Estimates, from a fitted model

compound | ML-estimated energy of formation [eV/atom]
LaSe3 [P63/mmc] is -1.5
NbCu3 is 0.00
Mn0.97Co0.03AgO2.058 is -1.4
KB6 [Pm-3m] is -0.15
HoMo is 0.02
AgBC is 0.24
K3SH is -0.9
BiP is -0.02
Pd3Pt is -0.03
YAu2 is -0.8
K2CoSb30P2 is -0.06
AgInSO is -0.9
Sm2Hf3Sn2O13 is -3.3
H2B2S4 is -0.42
Cr8Te3 is -0.10
Bi2Se6O21 is -0.77
V2Ca4S9 [P21] is -1.6
V2N [I41/amd] is -0.9
Eu0.7Lu0.3RhO2.982 [Pnma] is -2.3
PrH2Br [R-3m] is -1.2
Cd2Sn is -0.01
Hg2Ga6 is -0.01
Hf7N8 is -1.9
Sr3Cu15As2Pd is -0.23
Cs6Na3Ti4Cl21 is -2.2
La4Ni6Sn23 is -0.42
FeH3O3 is -1.3
La2TaO6 is -3.6
Cs3CeHg3Br12 is -1.4
NbCo3 is -0.15
PtSi2 is -0.44
PBrO is -1.1